Approximate values from a learned model for known or invented materials

[ML-r2SCAN] K2SrAs2O7 (P21/c): electron effective mass m* = 0.52 m_0
[ML-r2SCAN+rVV10] PaTi2IBr6Cl8 (C2/m): electron effective mass m* = 13.5 m_0
[ML-r2SCAN+rVV10] Sn3Cl4Br2 (R-3m): electron effective mass m* = 0.55 m_0
[ML-r2SCAN+rVV10] C6H6Br3N (P21/m): electron effective mass m* = 3.2 m_0
[ML-r2SCAN+rVV10] NaAgI2 (I-42d): electron effective mass m* = 0.30 m_0
[ML-r2SCAN+rVV10] mercury chromium sulfide (P-3m1): electron effective mass m* = 0.75 m_0
[ML-r2SCAN] CsC2IO8 (C2/m): electron effective mass m* = 1.63 m_0
[ML-r2SCAN] Sr2YAsO6 (Fm-3m): electron effective mass m* = 0.48 m_0
[ML-r2SCAN] Sr12Lu23InO48 (Cm): electron effective mass m* = 0.53 m_0
[ML-r2SCAN+U] Fe3(ScO4)2(OH)2 (P21/c): electron effective mass m* = 6.1 m_0
[ML-r2SCAN] Cs2Th(AsO4)2 (I41/amd): electron effective mass m* = 0.53 m_0
[ML-r2SCAN+rVV10] sodium magnesium tantalum oxide Na3MgTaO5 (P-1): electron effective mass m* = 1.72 m_0
[ML-r2SCAN+rVV10] Ba8As5Cl (I-4): electron effective mass m* = 0.56 m_0
[ML-r2SCAN] La2SiO4 (P1): electron effective mass m* = 2.31 m_0
[ML-r2SCAN+rVV10, without spin-orbit coupling, over all directions] cesium potassium selenide CsKSe2 (Pmc21): electron effective mass m* = 0.58 m_0
[ML-r2SCAN+rVV10] Th3Cu2MoS10 (P21/c): electron effective mass m* = 5.0 m_0
[ML-r2SCAN] strontium titanium nitride SrTiN2 (P4/nmm): electron effective mass m* = 0.38 m_0
[ML-r2SCAN] titanium tin molybdenum oxide TiSnMo4O12 (Fm-3m): electron effective mass m* = 2.03 m_0
[ML-r2SCAN+rVV10] strontium magnesium telluride SrMg2Te3 (Pnma): electron effective mass m* = 0.45 m_0
[ML-r2SCAN] barium scandium hafnium oxide BaSc2HfO6 (R3): electron effective mass m* = 1.94 m_0
[ML-r2SCAN+U+rVV10] C6H24Ba2N2CuO24 (P-1): electron effective mass m* = 39 m_0
[ML-r2SCAN] LiCa4Si4N8F (C2/m): electron effective mass m* = 1.03 m_0
[ML-r2SCAN] La8Mg7SiSb8O13 (R-3c): electron effective mass m* = 0.80 m_0
[ML-r2SCAN+rVV10] C11I12N2S (P21/m): electron effective mass m* = 1.84 m_0